Surrogate-model predictions (not first-principles results):

ML-r2SCAN run on La₄C₂As in No. 63 finished: volume = 24.8 Å³/atom